Surrogate-model predictions

compound; theory; remark; ideal work of separation [J m-2]
C54-type TiSi2 (010) with a K (110) overlayer; surrogate r2SCAN+rVV10; this method has passed no lab check, and failed one on pairs that react; 1.14
Pm-3m NdHg (111) with a Pm-3n Cr3Si (100) overlayer; surrogate r2SCAN+rVV10; -; 2.89